## BAs (F-43m), S on As's site
ML-HSE06 results
remark: further charges may be stable
E(+/0) - E_VBM: 1.65 eV

## BeGa4P4Pt3S4 (Fmm2), P monovacancy (VP)
ML-HSE06 results
remark: further charges may be stable
E(+/0) - E_VBM: 0.47 eV

## Ca2SrO3 (P-3m1), Mg dopant on a Ca site (MgCa)
ML-r2SCAN with HSE06 band edges results
remark: further charges may be stable
E(+/0) - E_VBM: 0.52 eV

## Nb2Se9 (P-1), Sb dopant on a Se site (SbSe)
ML-DD-RSH-CAM results
remark: further charges may be stable
E(+/0) - E_VBM: 0.26 eV

## Mg2TeSe (Cm), F on Te's site
ML-DD-RSH-CAM results
remark: further charges may be stable
E(+/0) - E_VBM: 2.88 eV

## ZnSr2Se3 (Pnma), N dopant on a Se site (NSe)
ML-r2SCAN with HSE06 band edges results
remark: further charges may be stable
E(+/0) - E_VBM: 0.43 eV

## LiCdAl3Sb4 (P-42m), Co on Cd's site
ML-r2SCAN+rVV10 with HSE06 band edges results
remark: further charges may be stable
E(+/0) - E_VBM: 0.01 eV

## Sr2Ga2O5 (Ima2), Ga on Sr's site
ML-HSE06 results
remark: further charges may be stable
E(+/0) - E_VBM: 2.98 eV

## Na8Ga2Pd2Se2S7 (P1), Br on Se's site
ML-DD-RSH-CAM results
remark: further charges may be stable
E(+/0) - E_VBM: 2.17 eV

## CdAg2SiTeSe3 (Cm), Co dopant on a Cd site (CoCd)
ML-DD-RSH-CAM results
remark: further charges may be stable
E(+/0) - E_VBM: 0.02 eV

## Ba3SiAs4 (Pnma), K dopant on a Ba site (KBa)
ML-HSE06 results
remark: further charges may be stable
E(+/0) - E_VBM: 0.05 eV

## Al2GeTe (I-42d), Te monovacancy (VTe)
ML-r2SCAN+rVV10 with HSE06 band edges results
remark: further charges may be stable
E(+/0) - E_VBM: 0.58 eV

## In6Al10SbAs15 (P-1), As antisite on the In site (AsIn)
ML-r2SCAN+rVV10 with HSE06 band edges results
remark: further charges may be stable
E(+/0) - E_VBM: 0.68 eV

## DyZnAsO (P4/nmm), interstitial As
ML-DD-RSH-CAM results
remark: further charges may be stable; 4f levels left out
E(+/0) - E_VBM: 0.77 eV

## Hg3MgTe4 (P-43m), interstitial H atom (H_i)
ML-HSE06 results
remark: further charges may be stable
E(+/0) - E_VBM: 0.78 eV

## Zr3SnO7 (P21/m), Sn on Zr's site
ML-DD-RSH-CAM results
remark: further charges may be stable
E(+/0) - E_VBM: 0.82 eV

## AuFeO3 (R3c), Fe monovacancy (VFe)
ML-HSE06 results
remark: further charges may be stable
E(+/0) - E_VBM: 0.63 eV

## Cd2HgS3 (Cc), Ru dopant on a Cd site (RuCd)
ML-r2SCAN+rVV10 with HSE06 band edges results
remark: further charges may be stable
E(+/0) - E_VBM: 1.12 eV

## Bi3SnK5 (P4132), Sn antisite on the K site (SnK)
ML-r2SCAN+rVV10 with HSE06 band edges results
remark: further charges may be stable
E(+/0) - E_VBM: 0.62 eV

## TiBaTeO6 (Pnma), native Te interstitial (Te_i)
ML-HSE06 results
remark: further charges may be stable
E(+/0) - E_VBM: 2.95 eV

## K2LiGaSb2 (Ibam), Ge on Sb's site
ML-r2SCAN with HSE06 band edges results
remark: further charges may be stable
E(+/0) - E_VBM: 0.01 eV

## indium(II) selenide (InSe) (C2/m), I dopant on a Se site (ISe)
ML-r2SCAN+rVV10 with HSE06 band edges results
remark: further charges may be stable
E(+/0) - E_VBM: 1.57 eV

## iridium(III) fluoride (IrF3) (R-3c), interstitial H atom (H_i)
ML-HSE06 results
remark: further charges may be stable
E(+/0) - E_VBM: 1.47 eV

## BP (F-43m), P vacancy
ML-r2SCAN with HSE06 band edges results
remark: further charges may be stable
E(+/0) - E_VBM: 0.69 eV

## Ni3ZnO4 (P-43m), native Ni interstitial (Ni_i)
ML-HSE06 results
remark: further charges may be stable
E(+/0) - E_VBM: 2.29 eV

## PtGeS3 (C2/m), native Ge interstitial (Ge_i)
ML-DD-RSH-CAM results
remark: further charges may be stable
E(+/0) - E_VBM: 1.78 eV

## LaRb3F6 (P21/c), Cr dopant on a La site (CrLa)
ML-HSE06 results
remark: further charges may be stable
E(+/0) - E_VBM: 2.56 eV

## SrMg3GeAs4 (I41/a), Eu on Sr's site
ML-r2SCAN with HSE06 band edges results
remark: further charges may be stable
E(+/0) - E_VBM: 0.22 eV

## NbSr2N3 (C2/c), Li dopant on a Sr site (LiSr)
ML-HSE06 results
remark: further charges may be stable
E(+/0) - E_VBM: 0.19 eV

## trilithium tantalate (Li3TaO4) (I-43m), native Li interstitial (Li_i)
ML-HSE06 results
remark: further charges may be stable
E(+/0) - E_VBM: 5.21 eV

## Sr3BaO4 (Cmmm), O monovacancy (VO)
ML-r2SCAN with HSE06 band edges results
remark: further charges may be stable
E(+/0) - E_VBM: 3.86 eV

## BiY3O3 (C2/m), Zr dopant on an Y site (ZrY)
ML-HSE06 results
remark: further charges may be stable
E(+/0) - E_VBM: 0.19 eV